# Estimates from a network trained on simulations

Within ML-r2SCAN+rVV10, CuPd(110)/PdSi(111) (MnP structure) (remark: this method failed a lab check) is found to have a work of separation of 3.30 J/m^2.

Within ML-r2SCAN+rVV10, Ni(001)/PdCoO₂(011̄2) (delafossite structure) (remark: this method failed a lab check) is found to have a work of separation of 2.87 J/m^2.

Within ML-r2SCAN+rVV10, K(110) on LiTaO3(10−10) (lithium niobate structure) (remark: this method failed a lab check) is found to have a work of separation of 0.63 J/m^2.

Pd(001)/CoSi₂(111) (fluorite structure) was studied in ML-r2SCAN+rVV10 (remark: this method failed a lab check), where its work of separation equals 4.32 J/m^2.

V(110)/WSi₂(110) (molybdenum disilicide structure) was studied in ML-r2SCAN+rVV10 (remark: this method failed a lab check), where its work of separation equals 5.14 J/m^2.

Within ML-r2SCAN+rVV10, Rh(001)/ZnO(112̄0) (wurtzite structure) (remark: this method failed a lab check) is found to have a work of separation of 1.94 J/m^2.

Al₃Sc(111)/HfO₂(110) (polar orthorhombic hafnia structure) was studied in ML-r2SCAN+rVV10 (remark: this method failed a lab check), where its work of separation equals 1.59 J/m^2.

Mg(0001)/AlF₃(011̄2) (rhombohedral trifluoride structure) was studied in ML-r2SCAN+rVV10 (remark: this method failed a lab check), where its work of separation equals 0.57 J/m^2.